These calculated values have been blurred a little, so none is exact

| Formula | Symmetry | Case | Method | Remark | Result |
|---|---|---|---|---|---|
| ordered Hf0.5Zr0.5O2 | Pc, no. 7 | complex of a fluorine atom occupying an oxygen lattice site and a magnesium atom occupying a hafnium lattice site (F_O–Mg_Hf), chemically ordered alloy | approximate HSE06 | the host may rearrange around F_O–Mg_Hf(+1) | transition level above valence band (+1/-1) 0.73 eV |
| AlAs | F-43m | Cr migration by the interstitial mechanism, zinc-blende, charge +1, unpaired electrons: 5 | approximate HSE06 | - | migration barrier (in all three dimensions) 0.16 eV |
| monoclinic HfO2 | P21/c | Sr on Hf's site next to interstitial Li | approximate HSE06 | - | binding energy (positive if they attract) (Sr_Hf(-2) + Li_i(+1) → Sr_Hf–Li_i(-1)) 0.5 eV |
| indium sesquioxide | Ia-3, no. 206 | diffusion of interstitial aluminum, bixbyite, +3 charge state | approximate HSE06 | - | migration barrier (in all three dimensions) 1.81 eV |
| wurtzite GaN | P63mc | F on N's site next to a vacancy of Ga | approximate HSE06 | - | binding energy (positive if they attract) (F_N(+2) + v_Ga(-1) → F_N–v_Ga(+1)) 2.86 eV |
| zircon-type hafnium orthosilicate | - | complex of an yttrium atom occupying a hafnium lattice site and interstitial hydrogen (Y_Hf–H_i) | approximate HSE06 | - | binding energy (positive if they attract) (Y_Hf(-1) + H_i(-1) → Y_Hf–H_i(-2)) 0 eV |
| zinc-blende GaP | F-43m | N on P's site next to interstitial H | approximate HSE06 | - | binding energy (positive if they attract) (N_P(0) + H_i(-1) → N_P–H_i(-1)) 0.54 eV |
| β-gallia | - | complex of an aluminum atom occupying a gallium lattice site and a nitrogen atom occupying an oxygen lattice site (Al_Ga–N_O) | approximate HSE06 | Al_Ga–N_O(+5) may not be converged; Al_Ga–N_O(+4) has rearranged away from the named sites; the host may rearrange around Al_Ga–N_O(+4); the host may rearrange around Al_Ga–N_O(+5) | transition level above valence band (+5/+4) 0.48 eV |
| carbon | Fd-3m, no. 227 | lattice vacancy (V_C) | approximate HSE06 | - | transition level above valence band (-1/-2) 4.99 eV |
| diamond cubic elemental silicon | Fd-3m, no. 227 | complex of a platinum substitutional and interstitial sodium (Pt_Si–Na_i) | approximate HSE06 | - | transition level above valence band (0/-1) 1.51 eV |
| wurtzite aluminium nitride | - | complex of a beryllium atom occupying an aluminum lattice site and a scandium atom occupying an aluminum lattice site (Be_Al–Sc_Al) | approximate HSE06 | - | binding energy (positive if they attract) (between neutral defects) 0.62 eV |
| zincblende cadmium(II) telluride | - | complex of an indium atom occupying a cadmium lattice site and a tellurium vacancy (In_Cd–V_Te) | approximate HSE06 | - | transition level above valence band (+1/-1) 1.25 eV |
| calcium difluoride | Fm-3m, no. 225 | complex of a sodium atom occupying a calcium lattice site and a native fluorine interstitial (Na_Ca–F_i) | approximate HSE06 | - | binding energy (positive if they attract) (Na_Ca(0) + F_i(0) → Na_Ca–F_i(0)) 0.58 eV |
| monoclinic zirconium oxide | P21/c, no. 14 | complex of a magnesium atom occupying a zirconium lattice site and an yttrium atom occupying a zirconium lattice site (Mg_Zr–Y_Zr) | approximate HSE06 | the host may rearrange around Mg_Zr–Y_Zr(+2); the host may rearrange around Mg_Zr(+1); the host may rearrange around Y_Zr(+1) | binding energy (positive if they attract) (Mg_Zr(+1) + Y_Zr(+1) → Mg_Zr–Y_Zr(+2)) 0.62 eV |
| rhombohedral lanthanum aluminum oxide | - | complex of a magnesium atom occupying an aluminum lattice site and a silicon atom occupying an aluminum lattice site (Mg_Al–Si_Al) | approximate HSE06 | - | binding energy (positive if they attract) (between neutral defects) 5.35 eV |
| alpha-aluminium oxide | - | complex of a fluorine atom occupying an oxygen lattice site and an oxygen vacancy (F_O–V_O) | approximate HSE06 | F_O–v_O(-2) has rearranged away from the named sites; at or just beyond a band edge in HSE06 | transition level above valence band (-2/-3) 7.97 eV |
| carborundum | F-43m, no. 216 | vacancy-mediated aluminum diffusion on the silicon sublattice, 3C, -2 charge state, unpaired electrons: 3 | approximate r2SCAN | The lowest form has the vacancy as far from the guest as the definition allows, so they may repel, and be kept together only by the definition; If the spin changes on the way, to 1 unpaired electrons, the barrier in r2SCAN could be as low as 3.68 eV; If the spin changes on the way, to 1 unpaired electrons, the barrier in HSE06 could be as low as 3.61 eV | migration barrier (in all three dimensions) 3.25 eV |
| cubic boron monoarsenide | - | complex of an arsenic-on-boron antisite defect and an arsenic-on-boron antisite defect (As_B–As_B) | approximate HSE06 | - | binding energy (positive if they attract) (between neutral defects) 0.46 eV |
| alpha-quartz silicon dioxide | P3221, no. 154 | complex of a phosphorus atom occupying a silicon lattice site and interstitial hydrogen (P_Si–H_i) | approximate HSE06 | the host may rearrange around P_Si–H_i(-2) | binding energy (positive if they attract) (Fermi level at the conduction band's bottom) 0.18 eV |
| β-trisilicon tetranitride | P63/m, no. 176 | complex of a hafnium atom occupying a silicon lattice site and a hafnium atom occupying a silicon lattice site (Hf_Si–Hf_Si) | approximate HSE06 | - | transition level above valence band (-1/-2) 5.01 eV |
| indium gallium zinc oxide | P2/m, no. 10 | complex of a lithium atom occupying a zinc lattice site and an oxygen vacancy (Li_Zn–V_O), chemically ordered alloy | approximate HSE06 | - | transition level above valence band (+1/-1) 2.94 eV |
| B4 zinc(II) oxide | - | complex of a silver atom occupying a zinc lattice site and an aluminum atom occupying a zinc lattice site (Ag_Zn–Al_Zn) | approximate HSE06 | - | transition level above valence band (+1/0) 0.99 eV |